Machine-learning estimates, not calculations

P63/mmc Mg(0001) on R-3c LaAlO3(11-20) by ML-r²SCAN+rVV10 (remark: this method failed a lab check: work of separation) → work per unit area to separate the interface into two free surfaces 0.93 J/m²
Pd3Te2(010) grown on BaMg2P2(0001) by ML-r²SCAN+rVV10 (remark: this method failed a lab check: work of separation) → work per unit area to separate the interface into two free surfaces 1.73 J/m²
TaN(11-20) [P-62m] grown on Ni3Se2(10-11) by ML-r²SCAN+rVV10 → work per unit area to separate the interface into two free surfaces 1.04 J/m²
interface between Cd(0001) and Si-terminated V3Si(111) by ML-r²SCAN+rVV10 (remark: this method has passed no lab check, and failed one on pairs that react) → reversible work per unit area to separate the interface into two free surfaces 1.79 J/m²
rhombohedral CuAlO2(01-12) grown on GaAs(100) by ML-r²SCAN+rVV10 → work per unit area to separate the interface into two free surfaces 0.76 J/m²
hexagonal C(0001) grown on CaAg(111) by ML-r²SCAN+rVV10 → work per unit area to separate the interface into two free surfaces 0.52 J/m²
interface between Rh(111) and WB(112) by ML-r²SCAN+rVV10 (remark: this method has passed no lab check, and failed one on pairs that react) → reversible work per unit area to separate the interface into two free surfaces 4.76 J/m²
DyH2(111) grown on CuSbS2(001) by ML-r²SCAN+rVV10 (remark: this method failed a lab check: work of separation) → work per unit area to separate the interface into two free surfaces 1.75 J/m²
P6/mmm LaCu2(10-11) on R-3m KLaTe2(01-12) by ML-r²SCAN+rVV10 (remark: this method failed a lab check: work of separation) → work per unit area to separate the interface into two free surfaces 0.78 J/m²
YNi2(111) grown on Li(110) by ML-r²SCAN+rVV10 → work per unit area to separate the interface into two free surfaces 1.79 J/m²
Pd3Sn(111) grown on V2AlC(0001) by ML-r²SCAN+rVV10 → work per unit area to separate the interface into two free surfaces 4.65 J/m²
TaIr3(110) grown on LaRh2(110) by ML-r²SCAN+rVV10 → work per unit area to separate the interface into two free surfaces 5.09 J/m²
Dy(10-10) grown on TiAl(101) by ML-r²SCAN+rVV10 → work per unit area to separate the interface into two free surfaces 2.52 J/m²
interface between Ni(001) and ZrSi(210) by ML-r²SCAN+rVV10 (remark: this method has passed no lab check, and failed one on pairs that react) → reversible work per unit area to separate the interface into two free surfaces 3.98 J/m²
YAg(110) grown on Ti2Se(100) by ML-r²SCAN+rVV10 → work per unit area to separate the interface into two free surfaces 2.25 J/m²
Mn2Au(001) grown on ε-GaSe(0001) by ML-r²SCAN+rVV10 (remark: this method failed a lab check: work of separation) → work per unit area to separate the interface into two free surfaces 0.93 J/m²